CaSn3 on Si(110) by ML-r2SCAN -> interface energy 0.56 J/m²
Sc$_2$VO$_5$ (space group C2/c, #15), Sc diffusion via vacancies, ion charge: 3, path: the easiest by ML-r²SCAN+U on a learned potential's paths -> migration barrier 1.68 eV
ThN(111) [Fm-3m]/TiSi(001) [Pnma] interface by ML-r²SCAN+rVV10 (remark: this method failed a lab check) -> work of separation 2.94 J/m²
CuF$_3$ (space group P6$_3$22, #182) by ML-r2SCAN (remark: without LO-TO splitting) -> top optical phonon 570 cm-1
amorphous Zn62Ca38 oxynitride with 30% N by ML-r²SCAN+rVV10 (remark: a learned potential made the glass) -> density 4.35 g/cm³
amorphous silicon lanthanum oxide (Si$_{0.57}$La$_{0.43}$O$_{1.785}$) by ML-HSE06 (remark: a learned potential made the glass) -> estimated gap with tail states 5.78 eV
Bi$_3$Te$_4$Cl (space group R3m, #160) by ML-r2SCAN -> static permittivity 49.9
NiHfO$_3$(010) slab (space group Pna2$_1$, #33) by ML-r²SCAN+U -> ionization energy 6.37 eV
amorphous silicon titanium yttrium tantalum oxide (Si$_{0.39}$Ti$_{0.27}$Y$_{0.2}$Ta$_{0.14}$O$_{1.97}$) by ML-r2SCAN (remark: a learned potential made the glass) -> formation energy -3.12 eV/atom
VO$_2$H(010) slab (space group Cmcm, #63) by ML-r²SCAN+U -> surface energy 0.37 J/m2
TiNiAu (space group I4mm), Ti migration by the vacancy mechanism, path: the easiest by ML-r²SCAN on a learned potential's paths -> migration barrier 1.52 eV
bilayer Nb$_3$Br$_8$ by ML-r²SCAN+rVV10 (remark: this method failed a lab check) -> work of separation 0.235 J/m²